- Sc4Fe6Si3Ge2 (P6/mmm): ML-r²SCAN plasma energy in r2SCAN 1.74 eV
- SrPrMgAl2Fe (Immm): ML-r²SCAN plasma frequency 2.16 eV
- ZrRuRh2Ga4 (R-3m): ML-r²SCAN plasma frequency 3.94 eV
- IrAgB (Fdd2, no. 43): ML-r²SCAN plasma frequency 2.89 eV
- CuAgSn$_{3}$Pt$_{3}$ (R$\bar{3}$m, no. 166): ML-r²SCAN plasma frequency 5.94 eV
- Ca$_{15}$ZrSn$_{2}$Pt$_{3}$Au$_{12}$ (P6/m, no. 175): ML-r²SCAN plasma frequency 2.45 eV
- Ga$_{2}$Fe$_{5}$ (I4/mmm, no. 139): ML-r²SCAN plasma frequency 5.36 eV
- GeSb (Cmcm): ML-r²SCAN+rVV10 plasma frequency 7.07 eV
- Cs3Na3Rh4O12 (R-3): ML-r²SCAN plasma energy in r2SCAN 0.70 eV
- Ba$_{2}$Ag$_{3}$Te$_{4}$ (Cmce, no. 64): ML-r²SCAN+rVV10 plasma frequency 2.09 eV
- Ba$_{2}$Al$_{4}$Ge (Pnma, no. 62): ML-r²SCAN plasma frequency 2.20 eV
- LaKNiNbO$_{6}$ (F$\bar{4}$3m, no. 216): ML-r²SCAN plasma frequency 2.37 eV
- V$_{5}$Mn$_{4}$P$_{4}$ (I4/m, no. 87): ML-r²SCAN plasma frequency 2.03 eV
- MgPd$_{3}$Al (P2$_{1}$/c, no. 14): ML-r²SCAN plasma frequency 4.99 eV
- Al5HfCo6 (Cmmm): ML-r²SCAN plasma frequency 3.76 eV
- CaAl$_{2}$Ag$_{10}$ (Fmmm, no. 69): ML-r²SCAN plasma frequency 5.44 eV
- Sr$_{2}$NbCu$_{2}$Ru (P$\bar{6}$m2, no. 187): ML-r²SCAN plasma frequency 3.31 eV
- La2Pt6ZnB (R-3m): ML-r²SCAN plasma frequency 3.19 eV
- Fe$_{3}$Ta$_{4}$Ge$_{4}$ (Immm, no. 71): ML-r²SCAN plasma frequency 2.29 eV
- Y$_{4}$GeSe$_{3}$ (I4/mmm, no. 139): ML-r²SCAN+rVV10 plasma frequency 4.42 eV
- La$_{2}$RhAu$_{3}$Al$_{4}$ (P$\bar{4}$m2, no. 115): ML-r²SCAN plasma frequency 4.00 eV
- Mo$_{6}$RuN (P$\bar{1}$, no. 2): ML-r²SCAN plasma frequency 3.92 eV
- FeRh$_{3}$ (I4/mmm, no. 139): ML-r²SCAN plasma frequency 4.52 eV
- Ta$_{2}$RhSi$_{2}$ (C2/m, no. 12): ML-r²SCAN plasma frequency 2.65 eV